rhombohedral Tl₂Na₃Cl₉(101̄1) surface (space group R3̄c) / ML-r2SCAN+rVV10 / mean tensile surface stress (τ11 + τ22)/2 -0.02 N/m
tetragonal IrRu₃Ca₂Ge₄ (space group P4̄m2) / ML-r2SCAN / unscreened Drude plasma frequency ħω_p 3.48 eV
hexagonal close-packed Os(0001)/tetragonal YSi₂(101) interface / ML-r2SCAN+rVV10 / work function of Os minus that of YSi₂ 1.59 eV
Co₃₅Ge₃₀Fe₁₈Si₁₇ glass / ML-r2SCAN (remark: a learned potential made the glass) / bond length averaged over all bonds 2.534 Å
orthorhombic RhCa₄As₃ (space group Pmm2) / ML-r2SCAN+rVV10 / DOS at the Fermi level 0.419 per eV per atom
cubic GaAg₂Gd (space group Fm3̄m) / ML-r2SCAN / wavelength of the dip in reflectivity 440 nm
tetragonal TlZrBa₃O (space group P4mm) / ML-r2SCAN / absorption cross section per particle volume (C_abs/V) for a small sphere immersed in water, 700 to 1350 nm 7.18 μm²/μm³
monoclinic Re₄CaO₈ (space group C2/m) / ML-HSE06 / electronic polarizability αe 25.2 Å³ per formula unit
rhombohedral LiMn₃H₆Se₈O₂₄ (space group R3̄) / ML-r2SCAN+U / splitting between the top valence band and the next same-spin band 0.018 eV
rhombohedral Au₉Ag₂Ga₈Ti₄C₄ (space group R3m) / ML-r2SCAN / VLT (10 nm film) 22.7 %
Os5PdTi12 (space group C2/m) / ML-r2SCAN+rVV10 / predicted SOC-corrected band gap 0.00 eV
triclinic C₁₄H₂₆Cu₂N₄O₁₀ (space group P1̄) / ML-r2SCAN+rVV10 / predicted band gap volume deformation potential 0.47 eV